{"compound": "Ti host with K solute at T = 700 K", "method": "ML-DFT (r2SCAN)", "grain-boundary segregation free energy ΔG_seg [eV]": -0.50}
{"compound": "Pt in Rh at 650 K", "method": "ML-DFT (r2SCAN)", "grain-boundary segregation free energy ΔG_seg [eV]": -0.22}
{"compound": "Tl-doped hcp-Co at 600 K", "method": "ML-DFT (r2SCAN)", "grain-boundary segregation free energy ΔG_seg [eV]": -0.83}
{"compound": "N in Al at 750 K", "method": "ML-DFT (r2SCAN)", "grain-boundary segregation free energy ΔG_seg [eV]": -0.33}
{"compound": "Al host with Mn solute at T = 750 K", "method": "ML-DFT (r2SCAN)", "grain-boundary segregation free energy ΔG_seg [eV]": -0.09}
{"compound": "Au host with N solute at T = 550 K", "method": "ML-DFT (r2SCAN)", "grain-boundary segregation free energy ΔG_seg [eV]": -0.34}
{"compound": "Se in Ni at 800 K", "method": "ML-DFT (r2SCAN)", "grain-boundary segregation free energy ΔG_seg [eV]": -0.88}
{"compound": "Ru host with B solute at T = 600 K", "method": "ML-DFT (r2SCAN)", "grain-boundary segregation free energy ΔG_seg [eV]": -1.66}
{"compound": "Pd host with Ga solute at T = 450 K", "method": "ML-DFT (r2SCAN)", "grain-boundary segregation free energy ΔG_seg [eV]": -0.26}
{"compound": "Al host with Au solute at T = 450 K", "method": "ML-DFT (r2SCAN)", "grain-boundary segregation free energy ΔG_seg [eV]": -0.46}
{"compound": "Ta host with Te solute at T = 550 K", "method": "ML-DFT (r2SCAN)", "grain-boundary segregation free energy ΔG_seg [eV]": -0.96}
{"compound": "Cu host with F solute at T = 450 K", "method": "ML-DFT (r2SCAN)", "grain-boundary segregation free energy ΔG_seg [eV]": -0.99}
{"compound": "Al host with Te solute at T = 700 K", "method": "ML-DFT (r2SCAN)", "grain-boundary segregation free energy ΔG_seg [eV]": -1.08}
{"compound": "H in W at 800 K", "method": "ML-DFT (r2SCAN)", "grain-boundary segregation free energy ΔG_seg [eV]": -1.38}
{"compound": "Mo host with As solute at T = 600 K", "method": "ML-DFT (r2SCAN)", "grain-boundary segregation free energy ΔG_seg [eV]": -1.23}
{"compound": "Cu host with As solute at T = 650 K", "method": "ML-DFT (r2SCAN)", "grain-boundary segregation free energy ΔG_seg [eV]": -0.60}
{"compound": "Al host with Tc solute at T = 800 K", "method": "ML-DFT (r2SCAN)", "grain-boundary segregation free energy ΔG_seg [eV]": -0.27}
{"compound": "K in hcp Co at 650 K", "method": "ML-DFT (r2SCAN)", "grain-boundary segregation free energy ΔG_seg [eV]": -1.74}
{"compound": "La in Ru at 550 K", "method": "ML-DFT (r2SCAN)", "grain-boundary segregation free energy ΔG_seg [eV]": -1.62}
{"compound": "Au host with Pt solute at T = 450 K", "method": "ML-DFT (r2SCAN)", "grain-boundary segregation free energy ΔG_seg [eV]": -0.06}
{"compound": "Cu host with Sc solute at T = 900 K", "method": "ML-DFT (r2SCAN)", "grain-boundary segregation free energy ΔG_seg [eV]": -0.78}
{"compound": "Mo host with Ti solute at T = 450 K", "method": "ML-DFT (r2SCAN)", "grain-boundary segregation free energy ΔG_seg [eV]": -0.13}
{"compound": "K in hcp Co at 850 K", "method": "ML-DFT (r2SCAN)", "grain-boundary segregation free energy ΔG_seg [eV]": -1.71}
{"compound": "Sn in Ti at 750 K", "method": "ML-DFT (r2SCAN)", "grain-boundary segregation free energy ΔG_seg [eV]": -0.23}
{"compound": "Ca in Pd at 550 K", "method": "ML-DFT (r2SCAN)", "grain-boundary segregation free energy ΔG_seg [eV]": -0.58}
{"compound": "Ru host with I solute at T = 850 K", "method": "ML-DFT (r2SCAN)", "grain-boundary segregation free energy ΔG_seg [eV]": -1.41}
{"compound": "Ni host with Rh solute at T = 500 K", "method": "ML-DFT (r2SCAN)", "grain-boundary segregation free energy ΔG_seg [eV]": -0.26}
{"compound": "Pt host with W solute at T = 400 K", "method": "ML-DFT (r2SCAN)", "grain-boundary segregation free energy ΔG_seg [eV]": -0.06}
{"compound": "Si-doped hcp-Co at 650 K", "method": "ML-DFT (r2SCAN)", "grain-boundary segregation free energy ΔG_seg [eV]": -0.26}
{"compound": "Rh host with Ca solute at T = 750 K", "method": "ML-DFT (r2SCAN)", "grain-boundary segregation free energy ΔG_seg [eV]": -1.19}
{"compound": "Rh host with Hf solute at T = 600 K", "method": "ML-DFT (r2SCAN)", "grain-boundary segregation free energy ΔG_seg [eV]": -0.35}
{"compound": "Pt host with Zn solute at T = 900 K", "method": "ML-DFT (r2SCAN)", "grain-boundary segregation free energy ΔG_seg [eV]": 0.02}